Surrogate-model predictions

film of cubic Pd16S7(110) on cubic SnF3(110) by surrogate r²SCAN+rVV10 (remark: this method failed a lab check: work of separation) → work of separation 0.8 J/m²
film of tetragonal Sn(110) on orthorhombic RuGa2(010) by surrogate r²SCAN+rVV10 (remark: this method failed a lab check: work of separation) → work of separation 2.2 J/m²
film of cubic HfW2(100) on orthorhombic ScSi(111) by surrogate r²SCAN+rVV10 → work of separation 4 J/m²
film of orthorhombic AuSn4(010) on trigonal Ta2C(0001) by surrogate r²SCAN+rVV10 → work of separation 3.2 J/m²
film of tetragonal Ta5Ge3(110) on cubic Ni3Ge(110) by surrogate r²SCAN+rVV10 → work of separation 5.4 J/m²
film of orthorhombic PtSi(100) on monoclinic Ni5Ge3(100) by surrogate r²SCAN+rVV10 → work of separation 3.7 J/m²
film of tetragonal Ta2Ni(101) on SnSe(100) (Pnma) by surrogate r²SCAN+rVV10 (remark: this method failed a lab check: work of separation) → work of separation 2.6 J/m²
film of trigonal ZrTe2(0001) on cubic TbHg(111) by surrogate r²SCAN+rVV10 → work of separation 1.6 J/m²
film of tetragonal Ba2HfS4(001) on orthorhombic K2PtS2(001) by surrogate r²SCAN+rVV10 → work of separation 0.4 J/m²
film of δ-ZnCl2(100) on B1 NaI(100) by surrogate r²SCAN+rVV10 → work of separation 0.4 J/m²
film of tetragonal NbAs(103) on orthorhombic Ru5Si3(010) by surrogate r²SCAN+rVV10 → work of separation 2.9 J/m²
film of monoclinic HgCdO2(100) on tetragonal SnO2(110) by surrogate r²SCAN+rVV10 → work of separation 1 J/m²
film of hexagonal Ta2AlC(0001) on cubic SiC2N4(111) by surrogate r²SCAN+rVV10 (remark: this method failed a lab check: work of separation) → work of separation 2.1 J/m²
film of cubic Ba3SnO(110) on cubic LaMg(110) by surrogate r²SCAN+rVV10 → work of separation 0.8 J/m²
film of orthorhombic GeS(100) on B1 NaI(100) by surrogate r²SCAN+rVV10 → work of separation 0.3 J/m²
Fm-3m Au(111) on R-3m RbHoS2(0001) by surrogate r²SCAN+rVV10 (remark: this method failed a lab check: work of separation) → work of separation 0.4 J/m²